Estimates for ideal, clean interfaces

estimated r2SCAN+rVV10 run on body-centered cubic Mo(110)/CsCl-type ErMg(111) finished: work of separation = 3.13 J/m²
estimated r2SCAN+rVV10 run on cubic Co3O4(111)/monoclinic Nb2O5(100) finished: work of separation = 1.51 J/m²
estimated r2SCAN+rVV10 run on I4/mcm Mo2B(101) on P63/mmc MoS2(0001) (remark: this method failed a lab check: work of separation) finished: work of separation = 1.54 J/m²
estimated r2SCAN+rVV10 run on cubic Ti2C(111)/hexagonal Ti2AlC(0001) finished: work of separation = 5.36 J/m²